Learned estimates of DFT results.

hexagonal SrMgSbBr (P6_3mc, no. 186); ML-hybrid DFT (HSE06); estimated band-gap energy: 2.18 eV